Crystal, Functional, Predicted first layer's gap [eV]
AlAs0.6875P0.3125/In0.5Al0.375Ga0.125P on GaAs(001), ML-HSE06 + SOC, 1.93
"interface of Al₀.₄₃₇₅In₀.₅₆₂₅As with In₀.₆₂₅Al₀.₀₆₂₅Ga₀.₃₁₂₅As₀.₆₂₅P₀.₃₇₅, pseudomorphic on GaAs₀.₀₆₂₅P₀.₉₃₇₅(001)", ML-HSE06 + SOC, 1.07
"interface of Zn₀.₅₆₂₅Mg₀.₄₃₇₅S₀.₃₁₂₅Se₀.₆₈₇₅ with AlSb₀.₃₁₂₅P₀.₆₈₇₅, pseudomorphic on GaAs(110)", ML-HSE06 + SOC, 3.02
"interface of Zn₀.₁₈₇₅Mg₀.₈₁₂₅Se₀.₆₈₇₅Te₀.₃₁₂₅ with MgTe₀.₀₆₂₅Se₀.₉₃₇₅, pseudomorphic on Hg₀.₆₈₇₅Zn₀.₃₁₂₅Se(001)", ML-HSE06 + SOC, 2.59
"interface of Zn₀.₈₇₅Mg₀.₁₂₅O with Ga₀.₈₁₂₅Al₀.₁₈₇₅N, pseudomorphic on GaN(0001)", ML-HSE06 + SOC, 2.76
GaAs/In0.1875Al0.8125P on Al0.1875Ga0.8125As(001), ML-HSE06 + SOC, 1.30
"interface of InAs with Ga₀.₂₅Al₀.₇₅Sb, pseudomorphic on In₀.₃₇₅Al₀.₆₂₅Sb(001)", ML-HSE06 + SOC, 0.126
"interface of AlSb₀.₅₆₂₅As₀.₄₃₇₅ with Ga₀.₁₈₇₅Al₀.₈₁₂₅Sb, pseudomorphic on AlAs₀.₂₅Sb₀.₇₅(001)", ML-HSE06 + SOC, 1.43